Output of a DFT surrogate for real and hypothetical materials:

When amorphous Si12Sb8Se55S25 (at.%) is calculated with ML-r2SCAN+D3 (remark: a learned potential made the glass), the form. energy is -0.2 eV atom⁻¹. We ran ML-r2SCAN+D3 on amorphous Ge9As17S74 (at.%) (remark: a learned potential made the glass) and found that its form. energy is -0.1 eV atom⁻¹. When amorphous (SiO2)0.649(Al2O3)0.257(Ta2O5)0.095 is calculated with ML-r2SCAN (remark: a learned potential made the glass), the form. energy is -3.0 eV atom⁻¹. We ran ML-r2SCAN+D3 on amorphous Si8As29Te17S46 (at.%) (remark: a learned potential made the glass) and found that its form. energy is -0.1 eV atom⁻¹. When amorphous Si0.51Al0.39Sc0.1O1.21N0.36 is calculated with ML-r2SCAN (remark: a learned potential made the glass), the form. energy is -2.6 eV atom⁻¹. When amorphous Ga29Te66Se5 (at.%) is calculated with ML-r2SCAN+D3 (remark: a learned potential made the glass), the form. energy is -0.2 eV atom⁻¹. When amorphous Si70La30 oxynitride with 32% N is calculated with ML-r2SCAN (remark: a learned potential made the glass), the form. energy is -2.5 eV atom⁻¹. When amorphous (SiO2)0.61(CaO)0.39 is calculated with ML-r2SCAN (remark: a learned potential made the glass), the form. energy is -3.1 eV atom⁻¹. We ran ML-r2SCAN on amorphous (SiO2)0.647(Al2O3)0.176(MgO)0.176 (remark: a learned potential made the glass) and found that its form. energy is -3.0 eV atom⁻¹. We ran ML-r2SCAN on amorphous (SiO2)0.844(La2O3)0.116(Y2O3)0.04 (remark: a learned potential made the glass) and found that its form. energy is -3.1 eV atom⁻¹. When amorphous Ga12Ge3Sb5S80 (at.%) is calculated with ML-r2SCAN+D3 (remark: a learned potential made the glass), the form. energy is -0.2 eV atom⁻¹. When amorphous Al2O3–La2O3–SiO2 (74.8 mol% Al2O3, 19.4 mol% La2O3, 5.8 mol% SiO2) is calculated with ML-r2SCAN (remark: a learned potential made the glass), the form. energy is -3.3 eV atom⁻¹. When amorphous Sb65P35 oxide is calculated with ML-r2SCAN (remark: a learned potential made the glass), the form. energy is -2.0 eV atom⁻¹. We ran ML-r2SCAN+D3 on amorphous Si16Se39S45 (at.%) (remark: a learned potential made the glass) and found that its form. energy is -0.2 eV atom⁻¹. When amorphous Ga36Sb20Te44 (at.%) is calculated with ML-r2SCAN+D3 (remark: a learned potential made the glass), the form. energy is -0.2 eV atom⁻¹. We ran ML-r2SCAN on amorphous Si38Sc35Ti27 oxide (remark: a learned potential made the glass) and found that its form. energy is -3.2 eV atom⁻¹. When amorphous Si0.62Y0.19Mg0.19O1.49N0.15 is calculated with ML-r2SCAN (remark: a learned potential made the glass), the form. energy is -2.9 eV atom⁻¹. We ran ML-r2SCAN on amorphous Sr0.64Si0.29Mg0.07O0.65N0.43 (remark: a learned potential made the glass) and found that its form. energy is -2.2 eV atom⁻¹. We ran ML-r2SCAN on non-crystalline Si0.52Y0.36Ta0.12O1.561N0.213 (remark: a learned potential made the glass) and found that its form. energy is -3.0 eV atom⁻¹. When amorphous Si19As19Te14Se48 (at.%) is calculated with ML-r2SCAN+D3 (remark: a learned potential made the glass), the form. energy is -0.2 eV atom⁻¹. We ran ML-r2SCAN+D3 on amorphous As65S35 (at.%) (remark: a learned potential made the glass) and found that its form. energy is 0.0 eV atom⁻¹. We ran ML-r2SCAN on amorphous Si66Ta23La11 oxynitride with 19% N (remark: a learned potential made the glass) and found that its form. energy is -2.6 eV atom⁻¹. We ran ML-r2SCAN on amorphous Si0.85Al0.15O0.96N0.64 (remark: a learned potential made the glass) and found that its form. energy is -2.1 eV atom⁻¹. We ran ML-r2SCAN on amorphous Si0.52Al0.4La0.08O0.94N0.55 (remark: a learned potential made the glass) and found that its form. energy is -2.3 eV atom⁻¹. We ran ML-r2SCAN on amorphous Mg0.46Si0.32Sc0.22O0.87N0.37 (remark: a learned potential made the glass) and found that its form. energy is -2.5 eV atom⁻¹. We ran ML-r2SCAN+D3 on amorphous Ge37Sb10Te53 (at.%) (remark: a learned potential made the glass) and found that its form. energy is 0.0 eV atom⁻¹. We ran ML-r2SCAN+D3 on amorphous Ge30Sb15Te45S10 (at.%) (remark: a learned potential made the glass) and found that its form. energy is 0.0 eV atom⁻¹. We ran ML-r2SCAN on amorphous Al49Sb38Ti13 oxide (remark: a learned potential made the glass) and found that its form. energy is -2.6 eV atom⁻¹. We ran ML-r2SCAN on amorphous Si0.87Y0.06Al0.05Mg0.02O1.78N0.09 (remark: a learned potential made the glass) and found that its form. energy is -2.8 eV atom⁻¹. We ran ML-r2SCAN+D3 on amorphous Sb9Ge13S53Te25 (remark: a learned potential made the glass) and found that its form. energy is -0.1 eV atom⁻¹. When amorphous Si36Sb8Te20Se36 is calculated with ML-r2SCAN+D3 (remark: a learned potential made the glass), the form. energy is -0.2 eV atom⁻¹. We ran ML-r2SCAN+D3 on amorphous As29Sb11Se60 (at.%) (remark: a learned potential made the glass) and found that its form. energy is -0.1 eV atom⁻¹.